Within an ML model of a dielectric-dependent hybrid + SOC, the AgNbO₃/Ba₀.₅Pb₀.₅Hf₀.₂₅Ge₀.₇₅O₃ heterojunction, coherently strained to (001)-oriented GdScO₃ (remark: this method failed a lab check) is found to have a band offset CBM(second layer) − CBM(first layer) of 0.8 eV.